compound; space group; functional; result
SnSi3C4; I-42m; ML-r2SCAN meta-GGA; electronic contribution to the dielectric constant from r2SCAN 7.34
KClO3; P213; ML-HSE06 hybrid DFT; electronic part of the relative permittivity (εel) 2.26
CsFeCl₃·2H₂O; Pcca, orthorhombic; ML-HSE06 hybrid DFT; electronic part of the relative permittivity (εel) 2.68
K₃V₄O₁₃Al; P3, trigonal; ML-HSE06, on the structure from HSEsol; high-frequency dielectric constant (HSE06) 3.02
TaPr₃O₇; Pmm2, orthorhombic; ML-r2SCAN meta-GGA; electronic contribution to the dielectric constant from r2SCAN 4.36
GaScSeS₂; P1̄, triclinic; ML-r2SCAN meta-GGA; electronic contribution to the dielectric constant from r2SCAN 6.25
TmAgSe2; P-421m; ML-HSE06 hybrid DFT; electronic part of the relative permittivity (εel) 7.40
TiGa3Sn2As3O18; I41/a; ML-B3LYP; electronic part of the relative permittivity (εel) 4.09